A fitted model's guesses for materials that may not exist:

a-GeSiSbSe (atomic ratio Ge:Si:Sb:Se = 13:7:16:64)
functional: ML-r²SCAN with HSE06's shift
remark: a learned potential made the glass; this method failed a lab check
predicted Tauc gap: 1.73 eV